Within ML-r2SCAN+rVV10 with HSE06 band edges, Ag(001) on Ga2O3(01−12) (corundum structure) is found to have an electron barrier of 1.26 eV.